Machine-learning estimates, not calculations

estimated r²SCAN+rVV10 gives the hexagonal NiSb(0001)/tetragonal TaO2(110) interface a W_sep of 1.93 J/m².
estimated r²SCAN+rVV10 predicts that Immm Ti3B4(001) on P63/mmc Ti(10-10) has a W_sep of 3.9 J/m².
estimated r²SCAN+rVV10 gives the trigonal Co2AlSi2(01-11)/orthorhombic KNbO3(100) interface (remark: this method failed a lab check: work of separation) a W_sep of 0.55 J/m².
estimated r²SCAN+rVV10 predicts that the fcc Rh(110)/CaCu5-type ThIr5(10-10) interface has a W_sep of 4.4 J/m².